The following values are all machine-learning estimates of the named functional's results, rather than calculations or measurements. Some random noise has been added.

The neutral-pair binding energy (positive when the pair is more stable than its separate neutral parts) for a defect pair in silicon with substitutional Be on the Si site next to substitutional La on the Si site, according to surrogate HSE06, is 1.8 eV.
[surrogate HSE06] The total complex binding energy (summed formation energies of the neutral constituents minus that of the neutral cluster) for a dopant-vacancy complex of composition SiTe3V in germanium is 7.0 eV.
Surrogate HSE06 predicts the pairing energy (isolated neutral defects minus neutral pair, positive if bound) for a pair of adjacent defects in SiGe (F-43m) comprising In occupying one Ge site and Pt substituting for Ge to be 0.42 eV.
The solute segregation energy (energy with the dopant at its preferred interface site less that with it in the semiconductor) obtained with surrogate r2SCAN for an extra Al atom between lattice sites at the Si(111) face beneath a layer of Zn (remark: an idealized interface) is -2.3 eV.
Surrogate HSE06 neutral-state binding energy for a defect pair in germanium with Ni at a site normally held by Ge next to interstitial H: 2.2 eV.
For a system consisting of one Br atom in place of a host O atom and C substituting for Be on neighbouring sites in wurtzite BeO, the surrogate HSE06 neutral-pair binding energy (positive when the pair is more stable than its separate neutral parts) is -0.56 eV.
Based on surrogate HSE06, the total binding energy for a vacancy decorated with two Se and two S on adjacent substitutional sites in germanium (remark: all defects neutral) is estimated at about 8.6 eV.
For Re(0001) on Hf-ended orthorhombic perovskite-type SrHfO3(010) with O at a dose of 1.0e15 cm^-2 between them (remark: not checked against measurements), we find the surrogate r2SCAN relaxed work of separation (impurity left on the energetically preferred surface) to be about 0.8 J/m2.
For the pairing energy (isolated neutral defects minus neutral pair, positive if bound) of a complex of the Ti_Ge substitutional defect and the O monovacancy at nearest-neighbour separation in quartz-type GeO2, surrogate HSE06 yields -0.34 eV.
For the segregation energy (minimum dopant energy over interface sites minus its energy within the semiconductor) for Ni2Si (Co2Si type) on Ge(111) with the In_Ge substitutional defect at the interface (remark: an idealized interface), the surrogate r2SCAN value is -1.57 eV.
